Approximate values: calculated results with some random noise added.

For the AgGaTe₂(101)/V₂O₅(001) heterojunction, the VBO (AgGaTe₂ relative to V₂O₅) at the approximate r2SCAN+rVV10 with HSE06 band edges level of theory is about 2.6 eV.
Going by approximate r2SCAN+rVV10 with HSE06 band edges, the VBO (Cu₃VSe₄ relative to Ga₂AsP) for the Cu₃VSe₄(110)/Ga₂AsP(112) [zincblende (110)] heterojunction should be about 0.94 eV.
This section concerns the t-ZrO₂(100)/cubic GaN(110) heterojunction, whose VBO (ZrO₂ relative to GaN) in approximate r2SCAN+rVV10 with HSE06 band edges is -0.54 eV.
For the VBO (RbLuO₂ relative to BN) of the RbLuO₂(0001)/hexagonal BN(0001) heterojunction, approximate r2SCAN+rVV10 with HSE06 band edges yields about 4.75 eV.
With the approximate r2SCAN+rVV10 with HSE06 band edges functional, the VBO (Sc₂Te₃ relative to BAs) for the Sc₂Te₃(001)/BAs(110) heterojunction works out to 0.83 eV.
For reference, the approximate r2SCAN+rVV10 with HSE06 band edges VBO (AgTcO₄ relative to InTaO₄) for the AgTcO₄(112)/InTaO₄(010) heterojunction is 0.8 eV.
Within the approximate r2SCAN+rVV10 with HSE06 band edges approximation, the VBO (TiO₂ relative to SiC) for P42/mnm TiO2(110) on 4H SiC(10-10) takes the value about -1.54 eV.
This section concerns the NdN(100)/SrMg₂As₂(0001) heterojunction (remark: 4f levels left out), whose VBO (NdN relative to SrMg₂As₂) in approximate r2SCAN+rVV10 with HSE06 band edges is about -0.93 eV.
The approximate r2SCAN+rVV10 with HSE06 band edges functional places the VBO (SrNb₂O₆ relative to La₂TiO₅) for the SrNb₂O₆(010)/La₂TiO₅(001) heterojunction at -1.2 eV.
What does approximate r2SCAN+rVV10 with HSE06 band edges give for the VBO (ZrO₂ relative to GaP) of the t-ZrO₂(100)/GaP(100) heterojunction? about -4.2 eV.
If approximate r2SCAN+rVV10 with HSE06 band edges is used for the CuNbO₃(110)/TbNiSb(110) heterojunction (remark: 4f levels left out), the resulting VBO (CuNbO₃ relative to TbNiSb) is -1.68 eV.
In this work, the VBO (TaON relative to RbCl) for the TaON(111̄)/RbCl(100) heterojunction at the approximate r2SCAN+rVV10 with HSE06 band edges level is about 1.77 eV.
The approximate r2SCAN+rVV10 with HSE06 band edges number for the VBO (SiO₂ relative to CdSe) of I-42d SiO2(110) on P63mc CdSe(11-20) is -3.25 eV.
